{"compound": "SeZnO₄", "space_group": "Pma2, orthorhombic", "method": "ML-DFT-r2SCAN", "remark": "without LO-TO splitting", "top optical phonon [cm⁻¹]": 926}
{"compound": "KPt2S3", "space_group": "R-3c", "method": "ML-r²SCAN+rVV10", "remark": "without LO-TO splitting", "top optical phonon [cm⁻¹]": 364}
{"compound": "strontium diphosphate (Sr₂P₂O₇)", "space_group": "C2/m, monoclinic", "method": "ML-DFT-r2SCAN", "remark": "without LO-TO splitting", "top optical phonon [cm⁻¹]": 1161}
{"compound": "lanthanum oxysulphate (La₂O₂(SO₄))", "space_group": "C2/c, monoclinic", "method": "ML-DFT-r2SCAN", "remark": "without LO-TO splitting", "top optical phonon [cm⁻¹]": 1172}
{"compound": "Pb3S4", "space_group": "P42/mbc", "method": "ML-r²SCANh", "remark": "without LO-TO splitting", "top optical phonon [cm⁻¹]": 320}
{"compound": "Te₃Br", "space_group": "P1̄, triclinic", "method": "ML-r²SCAN+rVV10", "remark": "without LO-TO splitting", "top optical phonon [cm⁻¹]": 178}
{"compound": "Y2HfTeO8", "space_group": "P31m", "method": "ML-DFT-r2SCAN", "remark": "without LO-TO splitting", "top optical phonon [cm⁻¹]": 746}
{"compound": "bismuth orthotantalate (BiTaO₄)", "space_group": "C2/c, monoclinic", "method": "ML-DFT-r2SCAN", "remark": "without LO-TO splitting", "top optical phonon [cm⁻¹]": 811}
{"compound": "CsHoZnS₃", "space_group": "Cmcm, orthorhombic", "method": "ML-r²SCAN+rVV10", "remark": "without LO-TO splitting", "top optical phonon [cm⁻¹]": 340}
{"compound": "BaGeSi₂O₆", "space_group": "Cmcm, orthorhombic", "method": "ML-DFT-r2SCAN", "remark": "without LO-TO splitting", "top optical phonon [cm⁻¹]": 1129}
{"compound": "Mg₆Zn₈Ni₃Ag", "space_group": "P2₁, monoclinic", "method": "ML-DFT-r2SCAN", "remark": "without LO-TO splitting", "top optical phonon [cm⁻¹]": 289}
{"compound": "ZnCo₂Te₄", "space_group": "Fd3̄m, cubic", "method": "ML-DFT-r2SCAN", "remark": "without LO-TO splitting", "top optical phonon [cm⁻¹]": 256}
{"compound": "Sr₂AcCrO₆", "space_group": "P2₁/c, monoclinic", "method": "ML-PBEsol+U", "remark": "without LO-TO splitting", "top optical phonon [cm⁻¹]": 688}
{"compound": "Nb₃Ga₃Mo₄O₂₄", "space_group": "P2, monoclinic", "method": "ML-DFT-r2SCAN", "remark": "without LO-TO splitting", "top optical phonon [cm⁻¹]": 983}
{"compound": "Ca2ZnUO6", "space_group": "P21/c", "method": "ML-DFT-r2SCAN", "remark": "without LO-TO splitting", "top optical phonon [cm⁻¹]": 721}
{"compound": "YNiO₂", "space_group": "P6₃/mmc, hexagonal", "method": "ML-r²SCANh", "remark": "without LO-TO splitting", "top optical phonon [cm⁻¹]": 697}